Read every value below as a machine-learned estimate of what the stated method would give, not as a calculation or measurement. Some random noise has been added.

Evaluating the pair binding energy (energy of the isolated neutral defects minus that of the neutral pair) for the Au_i defect next to one Br atom in place of a host O atom in tetragonal SrTiO3 with estimated HSE06 gives about 1.8 eV.
Note on the nearest-neighbour configuration of Al on the In sublattice and an extra N atom between lattice sites in bixbyite In2O3: binding energy (cost of moving the two defects far apart, all species neutral) with estimated HSE06 is 0.9 eV.
Going by estimated HSE06, the pairwise binding energy for the Zr_i defect paired with F at an interstitial site at nearest-neighbour distance in zinc-blende BAs (remark: all defects neutral) should be 1.48 eV.
Evaluating the pairing energy (isolated neutral defects minus neutral pair, positive if bound) for an interstitial Ru atom adjacent to Au substituting for B in zinc-blende BAs with estimated HSE06 gives 2.3 eV.
With the estimated HSE06 functional, the defect-pair binding energy (all species neutral, positive for attraction) for substitutional Ti on the Zr site adjacent to Sb on the O sublattice in ZrO2 works out to 0.6 eV.
According to estimated HSE06, the pairwise binding energy for anatase TiO2 containing P at a site normally held by O and one Ru atom in place of a host Ti atom as nearest neighbours (remark: all defects neutral) equals 1.6 eV.
In the case of Cu at an interstitial site with the H_O substitutional defect as its nearest neighbour in rock-salt MgO, the association energy (energy released on pairing, with all species neutral) from estimated HSE06 is 4.1 eV.
The entry for an interstitial F atom and one Cl atom in an interstitial position on neighbouring sites in GeO2 (P42/mnm) (remark: all defects neutral) records the estimated HSE06 defect-defect binding energy as about 2.3 eV.
With exchange and correlation described by estimated HSE06, the binding energy (separated minus paired, all defects neutral) for the 1NN complex of a single Cd atom replacing Hf with substitutional N on the O site in polar orthorhombic HfO2 is 0.3 eV.
Evaluating the defect-defect binding energy for Au on the Si sublattice immediately neighbouring substitutional Ni on the Hf site in HfSiO4 (I41/amd) (remark: all defects neutral) with estimated HSE06 gives 0.61 eV.
Our estimated HSE06 estimate of the pair binding strength (energy by which the neutral pair lies below its separate neutral constituents) for the Hf_Si substitutional defect with Te on the O sublattice as its nearest neighbour in Si2N2O is -0.30 eV.
System: a defect pair in bixbyite In2O3 with substitutional As on the In site next to Sn substituting for In; functional: estimated HSE06; pair stabilization energy (energy saved by combining two neutral defects into a neutral complex): -0.24 eV.
For one H atom in an interstitial position as a nearest neighbour of S substituting for As in zinc-blende AlAs, the complex binding energy (sum of the two neutral formation energies minus that of the neutral pair) expected from estimated HSE06 is 1.0 eV.
